Compound; Space group; Functional; Static dielectric constant
CsYZnS3; Cmcm; ML-r2SCAN and r2SCAN+rVV10; 10.1
CsNa₂Al₅Zn₄S₁₄; #2; ML-DFT-r2SCAN; 8.4
Lu₂SiS₅; #15; ML-DFT-HSE06; 12.0
Al₁₀Sn₂O₁₉; #36; ML-DFT-r2SCAN; 7.4